This document contains no calculations or measurements, only machine-learned estimates of what each named method would give. Some random noise has been added.

For a pair of adjacent defects in zinc-blende GaAs comprising the Cr-on-Ga substitution and the Pd_Ga substitutional defect (remark: all defects neutral), we find the ML-estimated HSE06 defect-defect binding energy to be 0.6 eV.
For reference, the ML-estimated HSE06 neutral complex binding energy for substitutional Li on the Sr site and Cu at a site normally held by Ti in adjacent positions in the SrTiO3 (I4/mcm) lattice is 0.0 eV.
We report the ML-estimated HSE06 defect-pair binding energy for Te on the O sublattice immediately neighbouring Sb substituting for O in fluorite CeO2 (remark: all defects neutral) as 1.0 eV.
As for the first-neighbour pair formed by a single Ca atom replacing In and a vacant Ga site in crystalline InGaZnO4, with Ga and Zn ordered in rows, the binding energy (energy released when two neutral defects form a neutral pair) with ML-estimated HSE06 comes out at -0.2 eV.
The neutral-state binding energy for H at an interstitial site immediately neighbouring S at an interstitial site in rutile TiO2, according to ML-estimated HSE06, is about 1.5 eV.
Density functional theory with ML-estimated HSE06 puts the defect binding energy (pair and separate parts all uncharged, positive means bound) for one Cu atom in place of a host Zn atom and Bi occupying one Zn site on neighbouring sites in zinc-blende ZnTe at 2.0 eV.
Checked the ML-estimated HSE06 defect-pair binding energy for rutile GeO2 containing W occupying one Ge site and one Mo atom in place of a host Ge atom as nearest neighbours (remark: all defects neutral) and got 1.33 eV.
The ML-estimated HSE06 prediction for the pair stabilization energy (energy saved by combining two neutral defects into a neutral complex) of zinc-blende ZnSe with the P_Se substitutional defect sitting right next to the Na interstitial is about 2.59 eV.
The predicted pairwise binding energy for the C interstitial as a nearest neighbour of a single Re atom replacing Ti in TiO2 (P42/mnm) (remark: all defects neutral), using ML-estimated HSE06, is -0.1 eV.
If you need the complex binding energy (sum of the two neutral formation energies minus that of the neutral pair) for a complex of Sb on the S sublattice and the V_S defect at nearest-neighbour separation in zinc-blende ZnS, ML-estimated HSE06 gives 2.4 eV.
The ML-estimated HSE06 prediction for the neutral complex binding energy of a complex of Br occupying one O site and a single Cr interstitial at nearest-neighbour separation in quartz-type GeO2 is -0.43 eV.
